Surrogate-model predictions

Q: What does estimated r2SCAN+rVV10 give for a P-3c1 Mg4Ta2O9(0001)/Fm-3m SrO(100) stack?
A: The ideal work of separation (W_sep) is 1.29 J/m^2.

Task: estimate the estimated r2SCAN+rVV10 result for a Fm-3m Pb(111)/P4/mmm MnPt(110) stack.
Answer: ideal work of separation (W_sep) 2.08 J/m^2

Task: estimate the estimated r2SCAN+rVV10 result for a Pnma PdGe(011)/Pmmn Ag3Sn(100) stack.
Answer: ideal work of separation (W_sep) 1.71 J/m^2

Q: What does estimated r2SCAN+rVV10 give for a P4/mbm Mo3B2(201)/P-3m1 Ba3MgNb2O9(01-11) stack (remark: this method failed a lab check: work of separation)?
A: The ideal work of separation (W_sep) is 1.61 J/m^2.

Task: estimate the estimated r2SCAN+rVV10 result for a R-3m Sr3V2O8(0001)/Fddd RuAl2(101) stack.
Answer: ideal work of separation (W_sep) 0.73 J/m^2

Q: What does estimated r2SCAN+rVV10 give for an I4/mmm TiGa3(112)/P-6m2 LiPd(10-10) stack?
A: The ideal work of separation (W_sep) is 2.99 J/m^2.

Q: What does estimated r2SCAN+rVV10 give for an I4/mmm WSi2(110)/Fm-3m Na2Te(111) stack (remark: this method failed a lab check: work of separation)?
A: The ideal work of separation (W_sep) is 0.66 J/m^2.

Q: What does estimated r2SCAN+rVV10 give for a Pm-3n W(100)/I-42m Cu2CdSnS4(001) stack (remark: this method failed a lab check: work of separation)?
A: The ideal work of separation (W_sep) is 2.88 J/m^2.